Estimates from a network trained on simulations for possibly hypothetical materials (not simulated directly).

[ML-r2SCAN] Al2PtGa2 (C2/m, no. 12): interband ε2 (1.25 eV) = 30.3
[ML-r2SCAN] ScRhCuZn (F-43m, no. 216): interband ε2 (1.25 eV) = 13.3
[ML-r2SCAN] Ni2AlSn (P-31m): interband ε2 (1.25 eV) = 18.4
[ML-r2SCAN] HfPt9Mg2 (P4/mmm, no. 123): interband ε2 (1.25 eV) = 25.7
[ML-r2SCAN] ScAl2Fe6Co2Pt6 (C222, no. 21): interband ε2 (1.25 eV) = 30.3
[ML-r2SCAN] Mg3Zn2GaNiRh (R-3, no. 148): interband ε2 (1.25 eV) = 26.0
[ML-r2SCAN] LaNb3Al14Zn2 (P-6, no. 174): interband ε2 (1.25 eV) = 35.8
[ML-r2SCAN] V5Rh4Ga (P4/mmm, no. 123): interband ε2 (1.25 eV) = 40.1
[ML-r2SCAN] Pt2Ir3Ge2 (P63/mmc, no. 194): interband ε2 (1.25 eV) = 32.1
[ML-r2SCAN] SrZr2 (P4/nmm, no. 129): interband ε2 (1.25 eV) = 30.3
[ML-r2SCAN] Ca4Rh3 (C2/c, no. 15): interband ε2 (1.25 eV) = 21.2
[ML-r2SCAN+rVV10] Sc12Nb16Zn3Si2As4 (Pmm2, no. 25): interband ε2 (1.25 eV) = 35.0
[ML-r2SCAN] Ba3InAg18Sn18 (Pmc21): interband ε2 (1.25 eV) = 40.6
[ML-r2SCAN] Co2Cr9S6 (P4/m): interband ε2 (1.25 eV) = 16.7
[ML-r2SCAN] Ca3Cu4 (Cmcm, no. 63): interband ε2 (1.25 eV) = 23.9
[ML-r2SCAN] C2Ta9Se6 (P-62m, no. 189): interband ε2 (1.25 eV) = 22.9